* junction between GaAs and In₀.₃₇₅Al₀.₂₅Ga₀.₃₇₅As₀.₅₆₂₅P₀.₄₃₇₅ (substrate: GaAs(001)): ML-HSE06 + spin-orbit coupling (remark: this method failed a lab check) conduction-band offset (second layer minus the first layer) 0.15 eV
* In0.0625Ga0.9375Sb/In0.875Al0.0625Ga0.0625As on InAs0.375Sb0.625(110): ML-HSE06 + spin-orbit coupling (remark: this method failed a lab check) conduction-band offset (second layer minus the first layer) -0.73 eV
* Al0.375Ga0.625As0.875Sb0.125/Si on GaAs(001): ML-HSE06 + spin-orbit coupling (remark: this method failed a lab check) conduction-band offset (second layer minus the first layer) -0.84 eV
* ZnTe/Zn0.3125Mg0.6875Te on CdTe(001): ML-HSE06 + spin-orbit coupling (remark: this method failed a lab check) conduction-band offset (second layer minus the first layer) 0.34 eV
* junction between CdSe₀.₅S₀.₅ and Mg₀.₆₈₇₅Zn₀.₃₁₂₅Te (substrate: In₀.₈₁₂₅Al₀.₁₈₇₅As(110)): ML-HSE06 + spin-orbit coupling (remark: this method failed a lab check) conduction-band offset (second layer minus the first layer) 1.48 eV
* junction between Ge₀.₇₁₈₇₅Si₀.₂₈₁₂₅ and Ge₀.₃₄₃₇₅Si₀.₆₅₆₂₅ (substrate: Si₀.₅Ge₀.₅(110)): ML-HSE06 + spin-orbit coupling (remark: this method failed a lab check) conduction-band offset (second layer minus the first layer) -0.17 eV
* junction between GaSb₀.₅₆₂₅As₀.₄₃₇₅ and Ga₀.₃₁₂₅In₀.₆₈₇₅As (substrate: InP(001)): ML-HSE06 + spin-orbit coupling (remark: this method failed a lab check) conduction-band offset (second layer minus the first layer) -0.60 eV
* junction between In₀.₃₇₅Ga₀.₆₂₅As₀.₉₃₇₅Sb₀.₀₆₂₅ and Al₀.₅Ga₀.₅As₀.₃₇₅Sb₀.₆₂₅ (substrate: GaAs₀.₁₈₇₅Sb₀.₈₁₂₅(001)): ML-HSE06 + spin-orbit coupling (remark: this method failed a lab check) conduction-band offset (second layer minus the first layer) 1.00 eV
* junction between GaAs and In₀.₁₂₅Al₀.₈₇₅Sb (substrate: In₀.₅Al₀.₅As(001)): ML-HSE06 + spin-orbit coupling (remark: this method failed a lab check) conduction-band offset (second layer minus the first layer) 0.59 eV
* In0.9375Ga0.0625As0.5P0.5/In0.625Al0.375As on InP(001): ML-HSE06 + spin-orbit coupling (remark: this method failed a lab check) conduction-band offset (second layer minus the first layer) 0.29 eV
* AlAs/Si0.15625Ge0.84375 on Ge(110): ML-HSE06 + spin-orbit coupling (remark: this method failed a lab check) conduction-band offset (second layer minus the first layer) 0.00 eV
* junction between Ge₀.₅Si₀.₅ and Ge₀.₃₄₃₇₅Si₀.₆₅₆₂₅ (substrate: Si₀.₂₅Ge₀.₇₅(001)): ML-HSE06 + spin-orbit coupling (remark: this method failed a lab check) conduction-band offset (second layer minus the first layer) -0.16 eV